Values estimated by a neural network for possibly hypothetical materials (not calculations):

| crystal | space group | case | method | remark | result |
|---|---|---|---|---|---|
| ScP contact on ZnTe (001) | - | - | ML-r²SCAN | - | interface energy per unit area 0.50 J/m2 |
| tetragonal YVCo3 | No. 119 | (110) surface | ML-r²SCAN | - | WF 3.66 eV |
| Y2SiO5 (11-1) [C2/c]/KDyS2 (0001) [R-3m] | - | - | ML-r2SCAN+rVV10 | this method failed a lab check | separation work 0.80 J/m2 |
| tetragonal Zn3AlAs3 | No. 137 | (211) surface | ML-r2SCAN+rVV10 | - | VBM depth below vacuum 4.91 eV |